Machine-learning estimates, not calculations

Calculations on Pm-3m YPd3(111) on P63/mmc CuS(0001) with surrogate r2SCAN+rVV10 yield a work of separation of 2.13 J/m².
With surrogate r2SCAN+rVV10, we obtain for P63/mcm Ta5N6(0001) on Cmcm YGe(001) a work of separation of 2.09 J/m².
With surrogate r2SCAN+rVV10, we obtain for Sm(0001)/V<sub>2</sub>C(111) a work of separation of 3.29 J/m².
Calculations on ScSi(111)/SiC(111)B (F-43m) with surrogate r2SCAN+rVV10 (remark: this method failed a lab check: work of separation) yield a work of separation of 2.92 J/m².